Surrogate-model predictions

Fm-3m HoS(100) on Pm-3m AuZn(100) | ML-predicted r2SCAN+rVV10 | ideal work of separation (W_sep) 1.74 J/m2
hexagonal ZrNi₃(101̄0) on cubic ScAl₃(111) | ML-predicted r2SCAN+rVV10 | ideal work of separation (W_sep) 3.98 J/m2